Machine-learning estimates, not calculations

With ML-HSE06, we obtain for a pair made of Re replacing La and Ni in an interstitial position (Re(La)–Ni(i)) in A-type La2O3 an E_bind ((Re(La)-Ni(i))^• formed from Re(La)^• + Ni(i)^×, positive = bound) of 0.88 eV.

With ML-HSE06, we obtain for a pair made of Si replacing O and Ta replacing Hf (Si(O)–Ta(Hf)) in monoclinic HfO2 (P2_1/c) an E_bind ((Si(O)-Ta(Hf))^••••• formed from Si(O)^•••• + Ta(Hf)^•, positive = bound) of -0.57 eV.

With surrogate HSE06, we obtain for Ga on Al's site next to La on Al's site in wurtzite AlN (P63mc) an E_bind (neutral pair from neutral constituents, positive = bound) of 0.02 eV.

Calculations on Lu on B's site next to Mo on B's site in h-BN (P63/mmc) with surrogate HSE06 yield an E_bind (Fermi level in the middle of the gap, positive = bound) of 0.81 eV.

With estimated HSE06, we obtain for Zn on Ge's site next to interstitial vanadium (V, which isn't a vacancy) in rutile GeO2 (P42/mnm) an E_bind (Fermi level at the valence band maximum, positive = bound) of 1.32 eV.

Calculations on a pair made of Mg replacing Si and Li in an interstitial position (Mg(Si)–Li(i)) in 4H-SiC with surrogate HSE06 yield an E_bind ((Mg(Si)-Li(i))^• formed from Mg(Si)^× + Li(i)^•, positive = bound) of 0.75 eV.

With ML-predicted HSE06, we obtain for Ga on Ge's site next to interstitial Cr in diamond-cubic Ge (Fd-3m) an E_bind ((Ga(Ge)-Cr(i))^× formed from Ga(Ge)′ + Cr(i)^•, positive = bound) of 0.51 eV.

With ML-estimated HSE06, we obtain for C on Si's site next to Se on N's site in beta-Si3N4 (P63/m) an E_bind ((C(Si)-Se(N))^× formed from C(Si)′ + Se(N)^•, positive = bound) of 2.64 eV.

With ML-HSE06, we obtain for a pair made of N replacing O and a Si vacancy defect (N(O)–v(Si)) in α-quartz SiO2 an E_bind (Fermi level at the valence band maximum, positive = bound) of 4.84 eV.

With ML-predicted HSE06, we obtain for a pair made of Be replacing In and Li in an interstitial position (Be(In)–Li(i)) in ZB InP an E_bind (Fermi level at the conduction band minimum, positive = bound) of 0.41 eV.

With ML-estimated HSE06, we obtain for a pair made of N replacing Ge and F in an interstitial position (N(Ge)–F(i)) in zinc-blende SiGe (ordered alloy structure) an E_bind ((N(Ge)-F(i))^× formed from N(Ge)^• + F(i)′, positive = bound) of 1.33 eV.

With ML-predicted HSE06, we obtain for a pair made of N replacing O and Si replacing Be (N(O)–Si(Be)) in α-BeO an E_bind ((N(O)-Si(Be))′′′ formed from N(O)′ + Si(Be)′′, positive = bound) of -0.02 eV.

Calculations on a pair made of P at a substitutional site and vanadium in an interstitial position in diamond cubic Si with surrogate HSE06 yield an E_bind ((P(Si)-vanadium(i))^•• formed from P(Si)^• + vanadium(i)^•, positive = bound) of -0.3 eV.

With ML-HSE06, we obtain for As on O's site next to W on Zr's site in monoclinic ZrO2 (P21/c) an E_bind ((As(O)-W(Zr))^•••• formed from As(O)^•• + W(Zr)^••, positive = bound) of -0.14 eV.

Calculations on a pair made of Cl replacing As and a Ga vacancy defect (Cl(As)–v(Ga)) in cubic GaAs with ML-HSE06 yield an E_bind (Fermi level at the conduction band minimum, positive = bound) of 2.02 eV.

Calculations on Ti on Ca's site next to interstitial Na in CaF2 (Fm-3m) with estimated HSE06 yield an E_bind ((Ti(Ca)-Na(i))^• formed from Ti(Ca)^× + Na(i)^•, positive = bound) of 0.43 eV.

With ML-HSE06, we obtain for a pair made of La at a substitutional site and Sc at a substitutional site (La(C)–Sc(C)) in diamond (C) an E_bind ((La(C)-Sc(C))^•• formed from La(C)^• + Sc(C)^•, positive = bound) of 6.01 eV.

With ML-predicted HSE06, we obtain for a pair made of Ge replacing Mo and Li in an interstitial position (Ge(Mo)–Li(i)) in molybdenite (MoS2) (P6_3/mmc) an E_bind ((Ge(Mo)-Li(i))^× formed from Ge(Mo)′ + Li(i)^•, positive = bound) of 0.55 eV.

Calculations on Ti on Sn's site next to interstitial H in alpha-SnO (P4/nmm) with surrogate HSE06 yield an E_bind (Fermi level at the valence band maximum, positive = bound) of 0.13 eV.

Calculations on a pair made of Ga replacing Te and Mn in an interstitial position (Ga(Te)–Mn(i)) in zinc-blende CdTe (F-43m) with ML-HSE06 yield an E_bind (Fermi level at the valence band maximum, positive = bound) of 0.16 eV.

Calculations on a pair made of Mg replacing Zr and Cr in an interstitial position (Mg(Zr)–Cr(i)) in tetragonal ZrSiO4 (I4_1/amd) with estimated HSE06 yield an E_bind ((Mg(Zr)-Cr(i))′′ formed from Mg(Zr)′′ + Cr(i)^×, positive = bound) of 0.54 eV.

Calculations on a pair made of In replacing Ti and Cr in an interstitial position (In(Ti)–Cr(i)) in rutile TiO2 (P4_2/mnm) with ML-HSE06 yield an E_bind ((In(Ti)-Cr(i))^•• formed from In(Ti)′ + Cr(i)^•••, positive = bound) of 0.34 eV.

With ML-predicted HSE06, we obtain for a pair made of Ag replacing Hf and La replacing Hf (Ag(Hf)–La(Hf)) in monoclinic HfZrO4 (Pc) (ordered alloy structure) an E_bind (Fermi level at the conduction band minimum, positive = bound) of -0.23 eV.

With ML-predicted HSE06, we obtain for a pair made of Sr replacing Al and F in an interstitial position (Sr(Al)–F(i)) in corundum (Al2O3) an E_bind (neutral pair from neutral constituents, positive = bound) of 1.34 eV.